{"compound": "ordered Zn0.2Mg0.8Te", "space_group": "R3m", "method": "ML-r²SCAN+rVV10", "shear modulus [GPa]": 15}
{"compound": "BaN3 (barium nitride)", "space_group": "R-3m", "method": "ML-r2SCAN", "shear modulus [GPa]": 17}